ML-DFT-r2SCAN gives rhombohedral TiLi8O6(01-12) (R-3) an ionization energy of 4.5 eV.
ML-DFT-r2SCAN gives monoclinic HfAg2Cs2O4(11-1) (C2/m) an ionization energy of 3.6 eV.
ML-r2SCAN+rVV10 gives monoclinic H3C4ClO(001) (P21/c) an ionization energy of 5.9 eV.
ML-DFT-r2SCAN gives tetragonal GaLiS2(110) (I-42d) an ionization energy of 6.6 eV.
ML-DFT-r2SCAN gives the (110) surface of MgTe (F-43m) an ionization energy of 6.1 eV.
ML-DFT-r2SCAN gives the (110) surface of Zn15SnS16 (I-43m) an ionization energy of 5.6 eV.
ML-r2SCAN+rVV10 predicts that tetragonal InHgPSe(001) (P-4m2) has an ionization energy of 5.6 eV.
ML-DFT-r2SCAN gives hexagonal MnY4OS6(10-13) (P63mc) an ionization energy of 5.4 eV.
ML-r2SCAN+rVV10 predicts that the (111) surface of As4S6 (Fd-3m) has an ionization energy of 6.0 eV.
ML-DFT-r2SCAN predicts that tetragonal MnLiAs(111) (P4/nmm) has an ionization energy of 3.9 eV.
ML-r2SCAN+rVV10 gives tetragonal ordered Mg0.8Zn0.2S(001) (I-4m2) an ionization energy of 6.6 eV.
ML-DFT-r2SCAN predicts that tetragonal Cd4Mg4Se3O5(118) (P-4m2) has an ionization energy of 5.5 eV.
ML-DFT-r2SCAN gives triclinic Gd7Ge3NO15(-111) (P1) an ionization energy of 5.0 eV.
ML-r2SCAN+rVV10 predicts that tetragonal Mg3CuP2Se2(001) (P-4m2) has an ionization energy of 5.3 eV.
ML-DFT-r2SCAN gives monoclinic Ca3As2F(33-1) (C2/c) an ionization energy of 3.4 eV.
ML-DFT-r2SCAN predicts that monoclinic IrAlO3(110) (Cm) has an ionization energy of 5.3 eV.